{"formula": "In₃PtNa₃O₈", "sg": "R3̄m, no. 166", "case": "Mg-on-Na substitution, in the growth environment that most promotes this defect", "xc": "ML-r2SCAN+rVV10 with HSE06 band edges", "remark": "further charges may be stable", "defect formation energy E^f for a mid-gap Fermi level [eV]": 0.9}
{"formula": "amorphous Zn35Si33B20Hf12 oxynitride with 28% N", "xc": "ML-r2SCAN+rVV10", "remark": "a learned potential made the glass", "modulus of elasticity in tension [GPa]": 101}